ML estimates for known or invented materials (not first-principles results).

We ran ML-DFT (r2SCAN) on Na$_3$Al$_3$Te$_2$O$_{12}$ (space group Ia$\bar{3}$d) and found that its ε$_{elec}$ from r2SCAN is 3.00.
When C$_{10}$H$_{11}$ClO$_4$S (space group P2$_1$) is calculated with ML-r²SCANh, the optical permittivity ε$_{opt}$ is 2.64.
When KCPdO3 (space group C2/m) is calculated with ML-hybrid DFT (HSE06), the optical permittivity ε$_{opt}$ is 3.36.
When Ba$_2$BiAlO$_6$ (space group R$\bar{3}$m) is calculated with ML-DFT (r2SCAN), the ε$_{elec}$ from r2SCAN is 4.42.
When K$_4$Ga$_4$O$_{11}$ (space group P1) is calculated with ML-DFT (r2SCAN), the ε$_{elec}$ from r2SCAN is 2.65.
When Mg$_7$NbSi$_2$N$_9$ (space group P2$_1$/m) is calculated with ML-DFT (r2SCAN), the optical permittivity ε$_{opt}$ is 5.20.
We ran ML-hybrid DFT (HSE06) on MgNb2Co3Sb3 (space group P21) and found that its optical permittivity ε$_{opt}$ is 18.1.
We ran ML-hybrid DFT (HSE06) on CdBeTe$_2$ (space group P4$_1$2$_1$2) and found that its optical permittivity ε$_{opt}$ is 6.96.